Estimated by a model fitted to DFT

## Y5Si3(10-10)/ScSi(001) interface
estimated r2SCAN+rVV10 results
work of separation: 2.02 J m-2

## CuTe(001)/CdCl2(0001) interface
estimated r2SCAN+rVV10 results
remark: this method failed a lab check: work of separation
work of separation: 0.22 J m-2

## P4/mmm PdHg(101) on P-31m Li2ZrF6(10-11)
estimated r2SCAN+rVV10 results
remark: this method failed a lab check: work of separation
work of separation: 0.27 J m-2

## Pd4Se(100)/ScAl3(110) interface
estimated r2SCAN+rVV10 results
work of separation: 4.41 J m-2

## P4/mmm NbRu(101) on P6422 TaSi2(10-11)
estimated r2SCAN+rVV10 results
work of separation: 4.3 J m-2

## In(101)/V2GaC(0001) interface
estimated r2SCAN+rVV10 results
work of separation: 2.96 J m-2

## Ti2AlC(0001)/AgInTe2(001) interface
estimated r2SCAN+rVV10 results
remark: this method failed a lab check: work of separation
work of separation: 2.99 J m-2

## Ti2AlN(0001)/NiGe(101) interface
estimated r2SCAN+rVV10 results
work of separation: 4.48 J m-2